Within ML-HSE06+SOC, the Zn0.5625Mg0.4375S0.125Se0.875/Sn0.03125Si0.96875 heterojunction, (110) orientation, at the in-plane lattice constant of GaAs (remark: this method failed a lab check) is found to have a CBO (Si0.96875Sn0.03125 − Zn0.5625Mg0.4375S0.125Se0.875) of -0.41 eV.

GaAs0.5625Sb0.4375/MgSe on In0.5625Ga0.4375As(001) was studied in ML-HSE06+SOC (remark: this method failed a lab check), where its CBO (MgSe − GaAs0.5625Sb0.4375) equals 0.56 eV.